Estimates for ideal, clean interfaces

I4/mmm ZrH2(101) on P41212 TeO2(100) | estimated r2SCAN+rVV10 (remark: this method failed a lab check: work of separation) | work of separation 1.81 J/m²
R-3m CaCN2(11-20) on R-3m Bi2Te2S(0001) | estimated r2SCAN+rVV10 | work of separation 0.33 J/m²
Fm-3m NiSi2(111) on I4/mmm In(101) | estimated r2SCAN+rVV10 | work of separation 1.3 J/m²
P63/mmc Tl(10-11) on P63/mmc MoTe2(0001) | estimated r2SCAN+rVV10 (remark: this method failed a lab check: work of separation) | work of separation 0.52 J/m²
Na(110) on Si2N2O(010) (sinoite structure) | estimated r2SCAN+rVV10 (remark: this method failed its lab check) | work of separation 1.41 J/m²
Mg3NF3(100) with an orthorhombic SrZrO3(010) overlayer | estimated r2SCAN+rVV10 | work of separation 2.56 J/m²
La(111) on Ni2Si(100) (Co2Si structure) | estimated r2SCAN+rVV10 (remark: this method has passed no lab check, and failed one on pairs that react) | work of separation 3.19 J/m²
Dy2O2Te(103) with a WB2(0001) overlayer | estimated r2SCAN+rVV10 (remark: this method failed a lab check: work of separation) | work of separation 2.37 J/m²
PbSe(100) with a Ta2C(10-10) overlayer | estimated r2SCAN+rVV10 (remark: this method failed a lab check: work of separation) | work of separation 3.02 J/m²
Pm-3m RuAl(100) on P63/mmc LiO(10-12) | estimated r2SCAN+rVV10 (remark: this method failed a lab check: work of separation) | work of separation 6.34 J/m²
InTe(100) with a BaAg2(011) overlayer | estimated r2SCAN+rVV10 | work of separation 0.98 J/m²
Im-3m Nb(110) on Pa-3 MgSe2(110) | estimated r2SCAN+rVV10 (remark: this method failed a lab check: work of separation) | work of separation 3.42 J/m²
P63/mmc InSe(0001) on P63/mmc K3Bi(10-10) | estimated r2SCAN+rVV10 | work of separation 0.28 J/m²
TlErS2(0001) with a ZrGe(001) overlayer | estimated r2SCAN+rVV10 (remark: this method failed a lab check: work of separation) | work of separation 0.94 J/m²
Al(111) on top of NiSi2(111) | estimated r2SCAN+rVV10 (remark: this method has passed no lab check, and failed one on pairs that react) | work of separation 1.88 J/m²
BeF2(10-10) with a Sn(100) overlayer | estimated r2SCAN+rVV10 (remark: this method failed a lab check: work of separation) | work of separation 0.36 J/m²